Sr2ZnPt4Pb2O13 in P21/c was studied in ML-HSE06, where its predicted band gap with spin-orbit coupling equals 2.21 eV.
AsSe5 in Cmmm was studied in ML-r²SCAN+rVV10, where its predicted band gap with spin-orbit coupling equals 0.00 eV.
CaTlRbCl₆ in P3̄1c was studied in ML-r²SCAN+rVV10, where its predicted band gap with spin-orbit coupling equals 3.02 eV.
Lu₂SrSbO₆ in P1 was studied in ML-r2SCAN, where its predicted band gap with spin-orbit coupling equals 1.31 eV.
Within ML-r²SCAN+rVV10, Fe₃InCa₂Si₂As₈ in P3 is found to have a predicted band gap with spin-orbit coupling of 0.01 eV.
Within ML-r2SCAN, PtZnMnO₄ in Imma is found to have a predicted band gap with spin-orbit coupling of 0.36 eV.
PdNa₂F₆ in P4₂/mnm was studied in ML-HSE06, where its predicted band gap with spin-orbit coupling equals 4.33 eV.
Within ML-HSE06, SnCoCl₆ in R3̄ is found to have a predicted band gap with spin-orbit coupling of 3.47 eV.
GaZrCo₂ in Fm3̄m was studied in ML-r2SCAN, where its predicted band gap with spin-orbit coupling equals 0.00 eV.
Within ML-HSE06, Al₆Sr₂O₁₁ in Pnnm is found to have a predicted band gap with spin-orbit coupling of 5.98 eV.
Within ML-HSE06, InAl2P3 in Cmc21 is found to have a predicted band gap with spin-orbit coupling of 2.50 eV.
Al₃AgLa₁₂ in P4/mmm was studied in ML-r2SCAN, where its predicted band gap with spin-orbit coupling equals 0.00 eV.
Hf2PtBe3 in P63/mmc was studied in ML-r2SCAN, where its predicted band gap with spin-orbit coupling equals 0.00 eV.
Sn₃PbSe₄ in Cmmm was studied in ML-r²SCAN+rVV10, where its predicted band gap with spin-orbit coupling equals 0.00 eV.
ULiNaS₃ in P2₁/m was studied in ML-r2SCAN, where its predicted band gap with spin-orbit coupling equals 0.37 eV.
Within ML-GW (G₀W₀@r²SCAN), Mg6Se5H in C2/m is found to have a predicted band gap with spin-orbit coupling of 3.33 eV.